1. La2IrZn [P21/m]: ML-r2SCAN Im ε_inter at ħω = 2 eV 13.4
2. Pt₂Pd₇Sc₃ [R-3m]: ML-r2SCAN Im ε_inter at ħω = 2 eV 24.8